Learned estimates of DFT results for materials that may not exist (not simulated directly).

| crystal | method | remark | electron barrier from the first layer into the second [eV] |
|---|---|---|---|
| KTaO3/YGa0.5In0.5O3 interface on AgTaO3(001) | an ML model of a dielectric-dependent hybrid+SOC | this method failed a lab check | 1.67 |
| KTa0.25Nb0.75O3/PbZrO3 interface on BaSnO3(001) | an ML model of a dielectric-dependent hybrid+SOC | this method failed a lab check | 1.22 |